Formula & Space group & Functional & Ionic dielectric constant ε_ion \\
\hline
As6MnPt2S12 & P1 & ML-r2SCAN and HSE06 & 5.4 \\
B2BaGe2O8 & Pnma & ML-r²SCAN & 5.1 \\
Ca3SeTe2 & Cc & ML-r²SCAN & 3.37 \\
BaY2O4 & Fd-3m & ML-r²SCAN & 10.7 \\
Al3InTe6 & P1 & ML-r2SCAN and r2SCAN+rVV10 & 2.80 \\
Ra2Ti7O16 & R-3 & ML-r²SCAN & 76 \\
LaNi(SO4)(OH)3 & Pnma & ML-r2SCAN+U and HSE06 & 7.0 \\
S2SeZn3 & Immm & ML-r²SCAN & 22.0 \\